Estimates, from a fitted model

Columns: ML-estimated compression modulus [gigapascals]; ML-estimated volume per atom V₀ [Å³ per atom]
Rh$_{3}$S$_{8}$ | 112 16.3
Ti(SO$_{3}$)$_{2}$ (P2$_{1}$/c) | 23.5 13.9
BaPbO2 | 54 20
Cs$_{2}$NaTlBr$_{6}$ | 15.1 36
Ca$_{5}$Au$_{3}$O$_{9}$F | 107 13.6
Gd$_{2}$SrTm$_{2}$O$_{7}$ | 135 14.4
Si$_{0.92}$Sn$_{0.08}$C (F$\bar{4}$3m) | 213 10.8
Cs2OsI6 (Fm-3m) | 11.7 41